## Y4ScRh6Mn6 (Im-3m)
ML-r2SCAN results
G: 48.5 GPa

## triclinic Fe2Ti3W(PTe4)6 (P1)
ML-HSE06 results
estimated band gap Eg: 0.55 eV

## triclinic Li12La3As7 (lithium lanthanum arsenide) (P1), (10-1) surface plane
ML-r²SCAN+rVV10 results
surface energy σ: 0.81 J m⁻²

## orthorhombic Sr-Pd-Sn compound SrPd2Sn (Pnma)
ML-r2SCAN results
plasma frequency: 3.40 eV

## FePt on top of GaN(000-1)
ML-r²SCAN with HSE06 band edges results
remark: this method failed a lab check
barrier height ΦBn: 1.27 eV

## orthorhombic Ba-Ir-Ag compound Ba6IrAg3 (Pmm2)
ML-r2SCAN results
plasma frequency: 1.80 eV

## monoclinic LiRaSrZn2GaN4 (P2_1/m), (001) surface plane
ML-r2SCAN results
surface energy σ: 0.71 J m⁻²

## interface between Sb(0001) and CuAlO2(01−12) (delafossite type)
ML-r²SCAN+rVV10 results
remark: this method failed a lab check
work of separation W_sep: 0.45 J m⁻²

## Sr2LaZn9 (R-3m)
ML-r2SCAN results
plasma frequency: 4.11 eV

## PbTiO3/Ca0.5Pb0.5ZrO3 on LaAl0.25Sc0.75O3(001)
an ML model of a dielectric-dependent hybrid + spin-orbit coupling results
remark: this method failed a lab check
conduction band lineup (Ca0.5Pb0.5ZrO3 measured from PbTiO3): 2.03 eV

## Ge2MoN4 (R3m), (01-18) surface, from the bulk band edges
ML-r2SCAN results
ionization energy: 5.03 eV

## I4/mmm Na2HgO2(001) grown on I-43m Ca4Al6O13(100)
ML-r²SCAN+rVV10 results
remark: this method failed a lab check
work of separation W_sep: 0.87 J m⁻²

## cubic AgCd2BO4 (I-43m)
ML-DD-r²SCANH with spin-orbit coupling results
estimated band gap Eg: 1.98 eV

## trigonal RbAgTeO3 (P-3)
ML-HSE06 results
estimated band gap Eg: 3.70 eV

## Nb2CS2/ML GeS contact
ML-r²SCAN+rVV10 with HSE06 band edges results
remark: this method failed a lab check
barrier height ΦBn: 2.15 eV

## ZnWBr6 (R-3)
ML-r²SCAN+U and HSE06 results
ε(0): 9.7

## Fe2As in bilayer form
ML-r²SCAN+rVV10 results
remark: this method failed a lab check
ideal work of separation: 0.445 J m⁻²

## F-43m BeTe(110) on Pnma SrCO3(101)
ML-r²SCAN+rVV10 results
remark: this method failed a lab check
work of separation W_sep: 0.61 J m⁻²

## orthorhombic Mg5Al6Zn2NiAg10 (Pbam)
ML-r2SCAN results
estimated band gap Eg: 0.00 eV

## triclinic C14H18Br2N2S2 (P-1)
ML-r²SCAN+rVV10 results
estimated band gap Eg: 2.94 eV

## TaNb3Mn8 (P1)
ML-PBEsol results
bulk elastic modulus: 255 GPa

## monolayer MoSSe (S side down) on ZrC(100)
ML-r²SCAN+rVV10 with HSE06 band edges results
remark: this method failed a lab check
barrier height ΦBn: 0.13 eV

## monoclinic SrZrTi2O7 (strontium zirconium titanium oxide) (C2)
ML-r2SCAN results
conduction-band effective mass: 4.8 m_0

## P6_3/mmc Tc(10-11)/I4_1/amd CaCrO4(100) interface
ML-r²SCAN+rVV10 with HSE06 band edges results
remark: this method failed a lab check
barrier height ΦBn: 0.22 eV